ML-HSE06 + SOC predicts that the junction between Al$_{0.4375}$Ga$_{0.5625}$As$_{0.625}$Sb$_{0.375}$ and In$_{0.3125}$Ga$_{0.6875}$Sb, pseudomorphic on AlAs$_{0.375}$Sb$_{0.625}$(110) (remark: this method failed a lab check) has a hole barrier from the first layer into the second of -0.73 eV. ML-r²SCAN+rVV10 gives Re(0001) deposited on Sc-terminated ScB$_{2}$(0001) (remark: this method failed a lab check) a work of separation of 4.12 J/m². ML-r²SCAN+U+rVV10 gives Mn7CdAt3H2Cl17 [P-1] a formation energy of -1.22 eV/atom. ML-r2SCAN predicts that a-SiBON (28.9 at.% Si, 9.1 at.% B, 42.7 at.% O and 19.2 at.% N) (remark: a learned potential made the glass) has a static dielectric constant of 4.74. ML-r2SCAN gives Sc$_{4}$Al$_{3}$Ge [#25] a mean linear thermal expansion at 300 K of 11.2 ppm/K. ML-r2SCAN gives the Rh host with Co solute at T = 750 K a free energy of segregation to grain boundaries of -0.18 eV. ML-DD-RSH-CAM with spin-orbit coupling predicts that NaSiBO4 [I-4] has an estimated band gap of 10.78 eV. ML-r²SCAN+rVV10 predicts that the (123) face of Ba$_{6}$Ni$_{7}$F$_{26}$ [#71] has an ionization potential of 6.27 eV. ML-HSE06 with spin-orbit coupling where it matters, over all directions predicts that Sb$_{3}$TaO$_{7}$ [#20] has an electron effective mass of 0.82 m_e. ML-r2SCAN gives the (10-11) surface of Hf4SeS3 [P-6m2] a work function of 3.47 eV. ML-PBEsol predicts that the (010) face of Sc$_{2}$BiTe [#57] has a work function of 4.01 eV. ML-r²SCAN with HSE06 band edges gives a H interstitial (H$_{i}$) in InGa$_{3}$N$_{4}$ [#8] (defect formation energy minimized over growth conditions) (remark: further charges may be stable) a formation energy with Fermi level in mid gap of 0.99 eV. ML-r2SCAN predicts that Cd2Nd5O9F [Pnn2] has an electron effective mass of 0.57 m_e. ML-r2SCAN gives Sn2Fe6InSi [Fm-3m] an estimated band gap of 0.00 eV. ML-RPBE gives the (001) face of TiTa$_{3}$P$_{4}$ [#25] an adsorption energy of H by RPBE of -0.67 eV. ML-r2SCAN gives Zr$_{4}$ZnGaN$_{2}$ [#187] an estimated band gap of 0.00 eV. ML-r²SCAN+rVV10 gives amorphous tin aluminum indium oxide (Al/(Sn+Al+In) = 0.24, In/(Sn+Al+In) = 0.19) (remark: a learned potential made the glass) a Young's modulus of 133 GPa. ML-r2SCAN gives Cu2AgGa2 [Cmmm] a resistivity at 300 K of 8.8 μΩ cm. ML-r2SCAN gives the Y₃MnC₃(0 0 1) surface [Cmcm] an adsorption energy of H by r2SCAN of -1.10 eV. an ML model of a learned potential predicts that amorphous As84Al9Ti7 oxynitride with 23% N has a density of 3.92 g/cm³. ML-r²SCAN+rVV10 predicts that Ra$_{4}$Ho$_{5}$Tl$_{2}$SnBi$_{3}$ [#10] (remark: 4f levels left out) has an estimated band gap of 0.00 eV. ML-r²SCAN+U predicts that Ca$_{3}$SeO$_{6}$ [#148] has a shear modulus of 54 GPa. ML-HSE06 with spin-orbit coupling where it matters, averaged at 300 K, over all directions gives RbGe$_{2}$Ga [#160] a mean hole mass in HSE06 of 0.255 mₑ. ML-r2SCAN gives La$_{6}$P$_{3}$Se$_{8}$S$_{4}$N$_{3}$ [#156] a shear modulus of 20.4 GPa. ML-r²SCAN+rVV10 gives amorphous Fe69Si31 oxide (remark: a learned potential made the glass) a density of 3.94 g/cm³. ML-r²SCAN+rVV10 predicts that Rh(001) on CoSi(110) (FeSi structure) (remark: this method failed a lab check) has a work of separation of 4.61 J/m². ML-HSE06 predicts that interstitial S in Be5OS4 [R3m] (remark: further charges may be stable) has a transition level above valence band (+1/0) of 0.63 eV. ML-r2SCAN predicts that the (001) face of Ag$_{2}$Au [#139] has a work function of 4.43 eV. ML-r2SCAN gives IrFe2B2N [I4/mmm] a plasma frequency of 3.21 eV. ML-r²SCAN+rVV10 predicts that In(001)/SnS$_{2}$ monolayer has a unrelaxed work of separation of 0.86 J/m². ML-r2SCAN predicts that NaSc₃O₅ [C2/m] has a bulk modulus of 129 GPa. ML-r2SCAN gives amorphous titanium zirconium oxide (Ti$_{0.55}$Zr$_{0.45}$O$_{2}$) (remark: a learned potential made the glass) a static dielectric constant of 27.3.